Approximate values: calculated results with some random noise added.

If approximate HSE06 is used for In0.5Al0.5As on (001) In0.5Ga0.5As with Sb substitution for As at the interface (1.44×10¹⁴/cm²), the resulting energy relative to the main interface site (in place of As, in the interior of In0.5Al0.5As) is 0.10 eV.
Question: For Sc in place of Al or Ga at the interface of Al0.25Ga0.75N on GaN(0001) (2.85×10¹⁴ per cm²), what is the energy relative to the main interface site (in place of Ga, in the second atomic layer of Al0.25Ga0.75N) in approximate r2SCAN? Answer: 0.01 eV.
We consider the GaP/Si(001) heterojunction with N replacing an interfacial Si atom (1.69×10¹⁴/cm²) (remark: another sort of site lies lower), for which the approximate HSE06 energy relative to the main interface site (as an interstitial, in the interface) is -0.27 eV.
Our approximate r2SCAN estimate of the energy relative to the main interface site (in place of Si, in the second atomic layer of Si0.5Ge0.5) for beryllium occupying Ge or Si lattice sites at the interface of Si0.5Ge0.5 on (110)-oriented silicon (1.19×10¹⁴/cm²) (remark: the alloy is an ordered stand-in) is about 0.0 eV.
The approximate r2SCAN data give the energy relative to the main interface site (in place of Si, in the third atomic layer of Si) for C in place of Ge or Si at the interface of Si0.75Ge0.25 on Si(110) (1.19×10¹⁴ per cm²) (remark: the alloy is an ordered stand-in) as about 0.1 eV.
